β-In0.25Ga1.75O3/β-Al0.25In0.5Ga1.25O3 on β-Al1.5In0.5O3(001) | an ML model of a dielectric-dependent hybrid + spin-orbit coupling (remark: this method failed a lab check) | conduction band lineup (β-Al₀.₂₅In₀.₅Ga₁.₂₅O₃ measured from β-In₀.₂₅Ga₁.₇₅O₃): -0.03 eV
NaTa0.75Sb0.25O3/PbHf0.25Ge0.75O3 on SrTiO3(001) | an ML model of a dielectric-dependent hybrid + spin-orbit coupling (remark: this method failed a lab check) | conduction band lineup (PbHf₀.₂₅Ge₀.₇₅O₃ measured from NaTa₀.₇₅Sb₀.₂₅O₃): -0.41 eV